Mg12Zr8Sc4Zn21 (space group Imm2) / ML-r2SCAN / estimated electronic band gap: 0.0 eV